A fitted model's guesses

Formula & Space group & Method & Lowest Drude plasma frequency [eV] \\
\hline
Ir2 La5 Ru1 & #8 & ML-DFT (r2SCAN) & 2.06 \\
Mg2 Rh3 Ru1 Si4 & #115 & ML-DFT (r2SCAN) & 3.43 \\
ordered Ba1.5Sr1.5HfIr2O9 & #1 & ML-DFT (r2SCAN) & 0.62 \\
P2 Pd4 Y1 & #136 & ML-DFT (r2SCAN) & 3.12 \\
Ag1 Hf2 Ti2 & #139 & ML-DFT (r2SCAN) & 2.61 \\
Ag4 Rh1 Sr1 & #65 & ML-DFT (r2SCAN) & 3.84 \\
Ag4 Ba2 In3 Pt1 & #115 & ML-DFT (r2SCAN) & 3.16 \\
Ba2 Ir1 & #12 & ML-DFT (r2SCAN) & 1.88 \\
Al1 Ba1 O1 & #12 & ML-DFT (r2SCAN) & 0.84 \\
Ge4 Ir7 La2 Y4 Zn6 & #12 & ML-DFT (r2SCAN) & 1.95 \\
Ge4 In15 Y1 & #123 & ML-DFT (r2SCAN) & 5.96 \\
Fe6 Ge6 Hf1 & #63 & ML-DFT (r2SCAN) & 1.35 \\
Cr2 Sn1 Y4 & #166 & ML-DFT (r2SCAN) & 1.38 \\
Pt5 Ru2 V1 & #42 & ML-DFT (r2SCAN) & 3.38 \\
Ag1 Rh6 V1 & #123 & ML-DFT (r2SCAN) & 4.72 \\
Ce1 Cu1 Er3 Rh3 Ta8 & #156 & ML-DFT (r2SCAN) & 1.79 \\
Al1 Ga1 Y1 Zn1 & #47 & ML-DFT (r2SCAN) & 5.34 \\
CoZn8 & I4/mmm & ML-DFT (r2SCAN) & 5.46 \\
Ag4 Cl5 & #2 & ML-r2SCAN+rVV10 & 0.75 \\
TiNbSb & Imma & ML-DFT (r2SCAN) & 2.41 \\
As2 La1 Pt5 Sr1 & #123 & ML-DFT (r2SCAN) & 2.88 \\
LaGaCo2Cu & Pm & ML-DFT (r2SCAN) & 1.76 \\
La3Nb7Ga2 & R-3m & ML-DFT (r2SCAN) & 2.67 \\
Hf3 Mg2 Ni2 & #139 & ML-DFT (r2SCAN) & 2.30 \\
Ca2Mg3Cu4 & C2/m & ML-DFT (r2SCAN) & 4.25 \\
Y3NiSn3 & Imm2 & ML-r2SCAN+rVV10 & 1.88 \\
B2 Fe2 Mn1 Ni2 Ru1 & #2 & ML-DFT (r2SCAN) & 2.65 \\
Pt2 S1 Sc3 & #65 & ML-DFT (r2SCAN) & 3.61 \\
ordered Al0.25In0.75Cr4Pt5 & #146 & ML-DFT (r2SCAN) & 1.71 \\
Al1 Hf4 Si4 & #12 & ML-r2SCAN+rVV10 & 3.19 \\
Ca1 Ga11 Pd1 Po1 Ti1 & #12 & ML-DFT (r2SCAN) & 3.04 \\
C5 Mo1 Ta4 & #166 & ML-DFT (r2SCAN) & 4.94 \\